A fitted model's guesses (not simulated directly):

Ni6AsTe (P4/mmm) / ML-r2SCAN / bulk modulus 176 GPa